Values estimated by a neural network (not simulated directly)

amorphous P59Nb26Ti15 oxide
functional: ML-r2SCAN with HSE06's shift
remark: a learned potential made the glass; this method failed a lab check
predicted Tauc optical gap: 4.17 eV

amorphous Si94La6 oxynitride with 20% N
functional: ML-r2SCAN with HSE06's shift
remark: a learned potential made the glass; this method failed a lab check
predicted Tauc optical gap: 5.63 eV

a-Ge38Se55Te7
functional: ML-r2SCAN with HSE06's shift
remark: a learned potential made the glass; this method failed a lab check
predicted Tauc optical gap: 1.19 eV

a-As49S8Te43
functional: ML-r2SCAN with HSE06's shift
remark: a learned potential made the glass; this method failed a lab check
predicted Tauc optical gap: 0.75 eV

amorphous Cr60Ta27Si13 oxide
functional: ML-r2SCAN with HSE06's shift
remark: a learned potential made the glass; this method failed a lab check
predicted Tauc optical gap: 3.91 eV

a-SiO2-ZrO2-GeO2-Al2O3 (12.3 mol% ZrO2, 11.3 mol% GeO2 and 2.6 mol% Al2O3, balance SiO2)
functional: ML-r2SCAN with HSE06's shift
remark: a learned potential made the glass; this method failed a lab check
predicted Tauc optical gap: 6.09 eV

a-Ge53P33Se14
functional: ML-r2SCAN with HSE06's shift
remark: a learned potential made the glass; this method failed a lab check
predicted Tauc optical gap: 0.52 eV

a-Al2O3-SiO2-P2O5-Y2O3 (43.1 mol% Al2O3, 5.4 mol% P2O5 and 5.4 mol% Y2O3, balance SiO2)
functional: ML-r2SCAN with HSE06's shift
remark: a learned potential made the glass; this method failed a lab check
predicted Tauc optical gap: 6.38 eV

a-Al2O3-CaO-GeO2-B2O3 (35 mol% CaO, 19 mol% GeO2 and 4.4 mol% B2O3, balance Al2O3)
functional: ML-r2SCAN with HSE06's shift
remark: a learned potential made the glass; this method failed a lab check
predicted Tauc optical gap: 5.17 eV

a-As28Ge16Te56
functional: ML-r2SCAN with HSE06's shift
remark: a learned potential made the glass; this method failed a lab check
predicted Tauc optical gap: 0.68 eV

amorphous Si59Al34In7 oxide
functional: ML-r2SCAN with HSE06's shift
remark: a learned potential made the glass; this method failed a lab check
predicted Tauc optical gap: 5.21 eV

a-In14Sb22Se5Te59
functional: ML-r2SCAN with HSE06's shift
remark: a learned potential made the glass; this method failed a lab check
predicted Tauc optical gap: 0.76 eV

amorphous Si71Ba15Al14 oxynitride with 11% N
functional: ML-r2SCAN with HSE06's shift
remark: a learned potential made the glass; this method failed a lab check
predicted Tauc optical gap: 5.91 eV

a-SiO2-P2O5-La2O3-SrO (11.6 mol% SrO, 9.2 mol% P2O5 and 6.4 mol% La2O3, balance SiO2)
functional: ML-r2SCAN with HSE06's shift
remark: a learned potential made the glass; this method failed a lab check
predicted Tauc optical gap: 6.76 eV

a-Ta2O5-BaO-TiO2-HfO2 (24.1 mol% BaO, 16.5 mol% TiO2 and 9 mol% HfO2, balance Ta2O5)
functional: ML-r2SCAN with HSE06's shift
remark: a learned potential made the glass; this method failed a lab check
predicted Tauc optical gap: 4.57 eV

a-Y2O3-Nb2O5-Al2O3-La2O3 (26 mol% Nb2O5, 17 mol% Al2O3 and 10 mol% La2O3, balance Y2O3)
functional: ML-r2SCAN with HSE06's shift
remark: a learned potential made the glass; this method failed a lab check
predicted Tauc optical gap: 4.62 eV